# ML estimates for known or invented materials (not first-principles results)

We ran ML-HSE06 hybrid DFT on Y₂Po₂O₇ (Fd3̄m) (remark: without LO-TO splitting) and found that its highest-frequency Γ mode without LO–TO splitting is 638 cm-1. When HgGa₄Se₇ (C2) is calculated with ML-HSEsol, the E_form is -0.64 eV atom⁻¹. When largely disordered HfPb on amorphous ZrO2 is calculated with ML-r2SCAN meta-GGA (remark: a learned potential made the glass; this method failed a lab check), the effective work function of the metal on the dielectric is 3.59 eV. When In0.9375Ga0.0625As/In0.9375Al0.0625As0.4375P0.5625 on InAs(001) is calculated with ML-HSE06 + spin-orbit coupling (remark: this method failed a lab check), the conduction band offset (In₀.₉₃₇₅Al₀.₀₆₂₅As₀.₄₃₇₅P₀.₅₆₂₅ relative to In₀.₉₃₇₅Ga₀.₀₆₂₅As) is 0.35 eV. We ran ML-r2SCAN meta-GGA on MgAs₂N₄ (R3̄) and found that its B0 is 141 GPa. When a Ni₃P(110) (I4̄)/AlN(0001)B (P6₃mc) junction, coincidence cell 2 is calculated with ML-r²SCAN+rVV10 (remark: this method failed a lab check), the work per unit area to separate the interface into two free surfaces is 2.61 J m⁻². We ran ML-r²SCAN+rVV10 with HSE06 band edges on the NiAl(110)/TiO₂(100) (rutile structure) interface and found that its ΦBn is 0.29 eV. When the V_P defect in P₂O₃(SeO₃)₂ (P2₁/c) (defect formation energy minimized over growth conditions) is calculated with ML-r²SCAN+rVV10 with HSE06 band edges (remark: further charges may be stable), the formation energy with the Fermi level at midgap is 4.63 eV. When BaAl2SiSe6 (P1) is calculated with ML-r2SCAN meta-GGA, the ε_inf is 5.52. We ran ML-r2SCAN meta-GGA on the (101̄2) surface of La₃YPSe₃ (P6₃/mmc) and found that its surface energy per unit area is 0.90 J m⁻². We ran ML-r²SCAN+rVV10 on Na3Be4In4AgSe12 (Cm) and found that its direction-averaged phonon thermal conductivity of the isotopically pure crystal at 300 K from the Boltzmann transport equation with r2SCAN is 0.86 W/(m K). When a crystalline Ca gate electrode on SiO₂ is calculated with ML-r2SCAN meta-GGA (remark: a learned potential made the glass), the unrelaxed Wad is 3.35 J m⁻².